Compound	Space group	System	Theory	Remark	Result
antimonene monolayer/Pb (100) interface	-	-	ML-r2SCAN+rVV10 with HSE06 band edges	this method failed a lab check	electron barrier 0.68 eV
Ce (001) on B-terminated ReB$_{2}$ (0001) (rhenium diboride structure)	-	-	ML-r2SCAN+rVV10	this method failed a lab check	work of separation 3.65 J/m²
BaSnGePN$_{5}$(010)	P2$_{1}$2$_{1}$2$_{1}$	from the bulk band edges	ML-r2SCAN	-	ionization energy 4.86 eV
BaSbO$_{3}$	P$\bar{1}$	-	ML-r2SCAN	-	shear modulus 29.0 GPa
In	I4/mmm	dilute Ni solute	ML-r2SCAN	-	heat of solution from its element 0.95 eV
bilayer LuVS4	-	-	ML-r2SCAN+rVV10	this method failed a lab check	work of separation 0.267 J/m²
Ge$_{0.2}$Te$_{0.47}$S$_{0.33}$ glass	-	-	ML-r2SCAN+rVV10	a learned potential made the glass	density 4.40 g/cm³
CaFe$_{2}$Sb$_{2}$(AsO$_{4}$)$_{6}$(0001)	R$\bar{3}$	from the bulk band edges	ML-HSE06	-	ionization energy 9.35 eV
La$_{2}$Pt$_{4}$AlSi$_{3}$(112)	P$\bar{4}$m2	-	ML-RPBE	-	adsorption energy of C by RPBE 2.74 eV
garnet-type Mg$_{3}$Al$_{2}$Ge$_{3}$O$_{12}$(110)	-	-	ML-r2SCAN	-	ionization energy 6.70 eV
ordered Sn$_{0.7}$Si$_{0.3}$(10$\bar{2}$)	P2$_{1}$/m	-	ML-r2SCAN	-	work function 4.45 eV
Ga$_{3}$IrSn	C2/c	-	ML-r2SCAN	-	formation energy -0.22 eV per atom
Ti4CN3	P2/c	neutral N vacancy, N-rich	ML-r2SCAN	-	formation energy 2.96 eV
Ga$_{0.27}$Ge$_{0.27}$Si$_{0.11}$Te$_{0.35}$ glass	-	-	ML-r2SCAN+D3	a learned potential made the glass	formation energy -0.12 eV/atom
Zr$_{2}$N$_{2}$O(01$\bar{1}$2)	P$\bar{3}$m1	-	ML-r2SCAN	-	surface energy 1.36 J/m²
WSi$_{2}$N$_{4}$ monolayer/Cu (111) interface	-	-	ML-r2SCAN+rVV10	-	unrelaxed work of separation 0.45 J/m²